Estimated by a model fitted to DFT

ML-estimated DFT (r2SCAN) gives Cl migration by the vacancy mechanism in TaN [P-6m2] (WC-type, on N's site, paired with a vacancy of N) a migration barrier of 4.62 eV.